A fitted model's guesses.

TaVTc₂(100) surface (space group Fm3̄m) / ML-RPBE / Ead of O using RPBE -1.95 eV
LaWN₃ (space group R3c), neutral nitrogen-site vacancy, N-rich growth conditions / ML-r2SCAN meta-GGA / energy of formation 2.04 eV
Rb6I5Br (space group C2/m) / ML-r²SCAN+rVV10 / hole effective mass 3.21 m₀
amorphous Y51Hf32La17 oxide / ML-r2SCAN meta-GGA (remark: a learned potential made the glass) / dielectric constant κ (static) 20.2